Y4Sc6S15O10 (P2), at 300 K; ML-r2SCAN+rVV10; κph with boundary scattering for 100 nm grains: 1.68 W m-1 K-1
Se2S (P2_1), at 300 K; ML-r2SCAN+rVV10; κph with boundary scattering for 100 nm grains: 1.14 W m-1 K-1
copper uranate (CuUO4) (Imma), at 300 K; ML-r2SCAN+U; κph with boundary scattering for 100 nm grains: 4.8 W m-1 K-1
Pb4Lu6O12S (C2/m), at 300 K; ML-r2SCAN; κph with boundary scattering for 100 nm grains: 1.60 W m-1 K-1
Sr3P2O8 (R-3c), at 300 K; ML-r2SCAN+rVV10; κph with boundary scattering for 100 nm grains: 1.33 W m-1 K-1
Ti3Ge7O20 (Cmmm), at 300 K; ML-r2SCAN; κph with boundary scattering for 100 nm grains: 10.4 W m-1 K-1
Cs4SnGeAs4 (P1), at 300 K; ML-r2SCAN+rVV10; κph with boundary scattering for 100 nm grains: 0.357 W m-1 K-1
BaSr2CaSe4 (barium strontium calcium selenide) (P2/m), at 300 K; ML-r2SCAN+rVV10; κph with boundary scattering for 100 nm grains: 3.30 W m-1 K-1
K2NaAu4S4 (potassium sodium gold sulfide) (P2_12_12), at 300 K; ML-r2SCAN; κph with boundary scattering for 100 nm grains: 0.48 W m-1 K-1
Ni2GaAlSe2S2 (Pccn), at 300 K; ML-r2SCAN; κph with boundary scattering for 100 nm grains: 2.79 W m-1 K-1
Li5AgTa2Te8 (I-4m2), at 300 K; ML-r2SCAN; κph with boundary scattering for 100 nm grains: 0.67 W m-1 K-1
AgBiTiS4 (silver bismuth titanium sulfide) (Imma), at 300 K; ML-r2SCAN; κph with boundary scattering for 100 nm grains: 0.99 W m-1 K-1
La2B2TeO5 (I4/mmm), at 300 K; ML-r2SCAN; κph with boundary scattering for 100 nm grains: 2.67 W m-1 K-1
Sc3Cu3Sb4 (I-43d), at 300 K; ML-r2SCAN; κph with boundary scattering for 100 nm grains: 1.42 W m-1 K-1
SrLaPO5 (P-1), at 300 K; ML-r2SCAN; κph with boundary scattering for 100 nm grains: 1.61 W m-1 K-1
BaPd(BO3)2 (R-3), at 300 K; ML-r2SCAN; κph with boundary scattering for 100 nm grains: 4.6 W m-1 K-1
Ge3Ir2O7 (Cc), at 300 K; ML-r2SCAN+U; κph with boundary scattering for 100 nm grains: 4.4 W m-1 K-1
BiSb3Pd2O8 (P-1), at 300 K; ML-r2SCAN; κph with boundary scattering for 100 nm grains: 1.95 W m-1 K-1
GdFe3(BO3)4 (R32), at 300 K; ML-r2SCAN+U; κph with boundary scattering for 100 nm grains: 3.45 W m-1 K-1
BTeF (R3m), at 300 K; ML-r2SCAN+rVV10; κph with boundary scattering for 100 nm grains: 7.0 W m-1 K-1
potassium hexachlorocadmate (K4CdCl6) (R-3c), at 300 K; ML-r2SCAN+rVV10; κph with boundary scattering for 100 nm grains: 0.63 W m-1 K-1
BaTiRhO6 (barium titanium rhodium oxide) (P312), at 300 K; ML-r2SCAN+U; κph with boundary scattering for 100 nm grains: 2.24 W m-1 K-1
LaMn2O5 (lanthanum manganese oxide) (Pbam), at 300 K; ML-r2SCAN+U; κph with boundary scattering for 100 nm grains: 6.0 W m-1 K-1
Ba4GeO6 (R-3c), at 300 K; ML-r2SCAN; κph with boundary scattering for 100 nm grains: 1.75 W m-1 K-1
Rb2Hf2As2S5O5 (Cmcm), at 300 K; ML-r2SCAN+U; κph with boundary scattering for 100 nm grains: 0.73 W m-1 K-1
Sr6Fe9W11S11O2 (R3), at 300 K; ML-r2SCAN; κph with boundary scattering for 100 nm grains: 1.82 W m-1 K-1
NiCsSe3 (nickel cesium selenide) (C2/m), at 300 K; ML-r2SCAN+rVV10; κph with boundary scattering for 100 nm grains: 0.86 W m-1 K-1
Zr6Se10O5 (C2/m), at 300 K; ML-r2SCAN+rVV10; κph with boundary scattering for 100 nm grains: 2.18 W m-1 K-1
Ca3SnH2 (Cmcm), at 300 K; ML-r2SCAN; κph with boundary scattering for 100 nm grains: 1.88 W m-1 K-1
Mo2WS3O3 (Cc), at 300 K; ML-r2SCAN+rVV10; κph with boundary scattering for 100 nm grains: 13.3 W m-1 K-1
Sc3NiAlS7 (scandium nickel aluminum sulfide) (P6_3), at 300 K; ML-r2SCAN; κph with boundary scattering for 100 nm grains: 1.89 W m-1 K-1
NiMn2F6 (nickel manganese fluoride) (P4_2/mnm), at 300 K; ML-r2SCAN+U; κph with boundary scattering for 100 nm grains: 5.5 W m-1 K-1